Rough figures, taken from calculations and perturbed at random

At the approximate HSE06 level, a complex of an interstitial O atom and one Hf atom in place of a host Al atom at nearest-neighbour separation in α-Al2O3 (space group R-3c) (remark: the host may rearrange around Hf_Al–O_i(-2)) shows a -1/-2 charge-state transition energy above the VBM of 8.13 eV.
At the approximate HSE06 level, fluorine substituting for oxygen paired with silicon substituting for hafnium in monoclinic HfO2 shows a transition level above valence band (+1/0) of 4.93 eV.
According to approximate HSE06, Ti replacing an Al atom beside Sc substituting for Al in wurtzite AlN has a binding energy for E_F pinned at the conduction band's bottom of 0.3 eV.
According to approximate HSE06, a vacancy left by a missing Ga atom with substitutional Si on the Ga site as its nearest neighbour in wurtzite GaN has a transition level above valence band (-1/-2) of 1.88 eV.